a ZnO(10-10)/Ca3AsN(001) junction, lattice match 2 was studied in ML-r²SCAN+rVV10 with HSE06 band edges, where its VBO (film − the substrate) equals -2.61 eV.
Within ML-r2SCAN meta-GGA, GdMg2Sn (P4/mmm) is found to have an estimated bandgap energy of 0.00 eV.
PtSn4/AlN(000-1) was studied in ML-r2SCAN meta-GGA, where its interfacial energy γ equals 1.82 J m⁻².
The (001) surface of Pr2Ti4O11 (C2/c) was studied in ML-r2SCAN meta-GGA, where its surface energy γ equals 1.03 J m⁻².
Within ML-r2SCAN meta-GGA, the (001) face of TaVCo2 intermetallic (P4/mmm) is found to have a WF of 4.02 eV.
Within ML-r²SCAN+rVV10, Pt(111) on MoO2(100) (tugarinovite structure) (remark: this method failed a lab check) is found to have a work of separation of 1.72 J m⁻².
Cd1 O6 Sr2 Te1 (P2_1/c) was studied in ML-BEEF-vdW, where its formation energy per atom equals -2.04 eV per atom.
aluminum strontium oxide (AlSrO3) (P-31m) was studied in ML-r²SCAN+rVV10 (remark: without LO-TO splitting), where its highest Γ-point phonon frequency equals 862 cm-1.
Within ML-r2SCAN meta-GGA, LaScTiIn intermetallic (F-43m) is found to have a formation energy per atom of -0.20 eV per atom.
The (101) surface of Al5P3O3 (Pmm2) was studied in ML-r2SCAN meta-GGA, where its surface energy γ equals 1.01 J m⁻².
NiAl(110) deposited on K2Se(111) was studied in ML-r²SCAN+rVV10 with HSE06 band edges (remark: this method failed a lab check), where its Schottky barrier height for electrons equals 2.28 eV.
SrY2O4(100) with a Sb2S3(100) overlayer, lattice match 3 was studied in ML-r²SCAN+rVV10 (remark: this method failed a lab check), where its work of separation equals 0.64 J m⁻².
glassy TiOxNy (O:N = 89:11) was studied in ML-r²SCAN+rVV10 (remark: a learned potential made the glass), where its E_form equals -3.07 eV per atom.
magnesium scandium gallium germanide (Mg3Sc3Ga5Ge7) (Pmna) was studied in ML-optB86b-vdW, where its formation energy per atom equals -0.35 eV per atom.
Within ML-r2SCAN meta-GGA, V5Ni intermetallic (Cmmm) is found to have a formation energy per atom of -0.06 eV per atom.
CaZnF4(112) with a cubic C(111) overlayer was studied in ML-r²SCAN+rVV10 (remark: this method failed a lab check), where its work of separation equals 1.23 J m⁻².
Within ML-r2SCAN meta-GGA, amorphous La88B12 oxynitride with 91% N (remark: a learned potential made the glass) is found to have a static relative permittivity of 26.8.
glassy In2O3 was studied in ML-r2SCAN meta-GGA (remark: a learned potential made the glass), where its static relative permittivity equals 16.0.
Within ML-r²SCAN+rVV10, Ag3 S3 Se1 V1 (R3m) (at 300 K) is found to have a lattice thermal conductivity without isotope scattering of 1.22 W/m·K.
Fe1 Hf1 Pd3 Te2 Zr2 (P-1) was studied in ML-r2SCAN meta-GGA, where its bulk modulus B equals 118 GPa.
zirconium titanium nitride (Zr2Ti2N3) (C2/m) was studied in ML-r2SCAN meta-GGA, where its bulk modulus B equals 217 GPa.
A neutral Re vacancy in As7 Bi8 Re1 S24 (P1) (Re-rich) was studied in ML-r2SCAN meta-GGA, where its energy of formation equals 1.46 eV.
Within ML-r2SCAN meta-GGA, Al5Fe10Co3Rh6 intermetallic (P2/m) is found to have a formation energy per atom of -0.44 eV per atom.
Within ML-r²SCAN+rVV10 with HSE06 band edges, a SrHBr(001)/LiI(110) junction is found to have a VBO (film − the substrate) of -0.69 eV.